ML estimates for materials that may not exist.

trigonal Cd₁₅Nd₄S₂₁ (101̄0) (No. 157), from the bulk band edges by ML-DFT-r2SCAN (remark: 4f levels left out) → ionization energy 6.12 eV
antifluorite dipotassium telluride (111) by ML-DFT-r2SCAN → ionization energy 3.73 eV
CuAu(101)/TiSi-terminated Ti₅Si₃(101̄1) (Mn5Si3 structure) stack by ML-r2SCAN+rVV10 (remark: this method failed a lab check) → W_sep 2.99 J/m^2
hexagonal MnNbGe (No. 189), Mn–Nb exchange defect, charge: 0 by ML-DFT-r2SCAN → formation energy of a close antisite pair 1.16 eV
Ti₂N on a diamond(100) substrate by ML-r2SCAN with HSE06 band edges (remark: this method failed a lab check) → n-SBH 4.05 eV
film of cubic GaSb(111)A on trigonal CaO₂H₂(0001) by ML-r2SCAN+rVV10 with HSE06 band edges → valence band discontinuity ΔEv (positive if higher in GaSb) 2.96 eV
junction between β-Al₀.₂₅In₀.₅Ga₁.₂₅O₃ and β-Al₁.₅Ga₀.₅O₃ on a (001) β-AlIn₀.₅Ga₀.₅O₃ substrate by an ML model of a dielectric-dependent hybrid+SOC (remark: this method failed a lab check) → valence band discontinuity ΔEv (positive if higher in β-Al₀.₂₅In₀.₅Ga₁.₂₅O₃) 0.42 eV
film of hexagonal K₃Sb(0001) on tetragonal AgAlS₂(101) by ML-r2SCAN+rVV10 (remark: this method failed a lab check) → W_sep 0.77 J/m^2
rhombohedral VCaO₂ (101̄4) (No. 166) by ML-r2SCAN+U → ionization energy 1.74 eV
orthorhombic Co₂CaS₄ (No. 59) by ML-r2SCAN+U → hole effective mass mh* 2.22 m0
Cu3InAl4 (I-42m) by ML-r2SCAN+rVV10 → rigidity modulus 48.8 GPa
tetragonal ordered Rb₀.₂₅Na₀.₇₅Li₃SiO₄ (No. 87) by ML-DFT-HSE06 → ion-clamped dielectric constant 2.52
cubic ScBa₂SbO₆ (No. 225), barium interstitial migration, ion charge: 1, path: the easiest by ML-r2SCAN on a learned potential's paths → E_mig 0.65 eV
GaAs covered by a-Mg₂In₂O₅ by ML-r2SCAN with hybrid band edges (remark: a learned potential made the glass; this method failed a lab check) → conduction band discontinuity (barrier for electrons) -0.53 eV
Ni(100)/monolayer PtS₂ junction by ML-r2SCAN+rVV10 with HSE06 band edges (remark: this method failed a lab check) → n-SBH 1.25 eV
cubic yttrium(III) nitride (No. 225), O_N by ML-DFT-HSE06 (remark: further charges may be stable) → (+/0) donor level above the valence band 1.07 eV
orthorhombic IrRhO₄ (No. 65) by ML-DFT-r2SCAN → formation energy -0.96 eV atom⁻¹
tetragonal CrNa₂CsO₄ (No. 121) by ML-r2SCAN+rVV10 → hole effective mass mh* 9.1 m0
Sn–Ga–In–Al–O glass (18.8 at.% Sn, 7.6 at.% Ga, 7.6 at.% In, 2.2 at.% Al and 63.8 at.% O) by ML-r2SCAN+rVV10 (remark: a learned potential made the glass) → Young's modulus 126 GPa
A15 wolfram, dilute La dopant by ML-DFT-r2SCAN → solution energy relative to the elemental solute 5.23 eV
Zr2Ge3 (Fdd2), (132) surface by ML-RPBE → E_ads of CO (RPBE) -1.13 eV
K2Ca(SeO4)2·6H2O (P21/c) by ML-DFT-r2SCAN → formation energy -1.31 eV atom⁻¹
amorphous Ta75Co25 oxide by ML-r2SCAN with HSE06's shift (remark: a learned potential made the glass; this method failed a lab check) → predicted Tauc gap energy ET 4.49 eV
hexagonal rhenium (No. 194), dilute Sc dopant by ML-DFT-r2SCAN → solution energy relative to the elemental solute 0.61 eV
GaN covered by a-B₀.₉Co₀.₁O₁.₅ by ML-r2SCAN with hybrid band edges (remark: a learned potential made the glass; this method failed a lab check) → conduction band discontinuity (barrier for electrons) 3.84 eV
trigonal Fe₃MnN₅ (No. 156) by ML-DFT-r2SCAN → rigidity modulus 45.4 GPa
BaMnCl6 (C2/c) by ML-r2SCAN+U+rVV10 → predicted band-gap energy 1.02 eV
Si covered by a-Dy₂Si₂O₇ by ML-r2SCAN with hybrid band edges (remark: a learned potential made the glass; this method failed a lab check; 4f levels left out) → conduction band discontinuity (barrier for electrons) 2.15 eV
P63/mmc Re(10-11) on P63mc CdS(11-20) by ML-r2SCAN+rVV10 (remark: this method failed a lab check) → W_sep 2.25 J/m^2
orthorhombic VUC₂ (No. 62) by ML-DFT-r2SCAN → compression modulus 236 GPa
hexagonal Cu₇Gd₃B₂ (101̄0) (No. 194) by ML-DFT-r2SCAN → surface formation energy 1.42 J/m^2
Y–B–Si–O glass (14.8 at.% Y, 13.3 at.% B, 9.9 at.% Si and 62 at.% O) by ML-DFT-r2SCAN (remark: a learned potential made the glass) → zero-frequency dielectric constant 9.4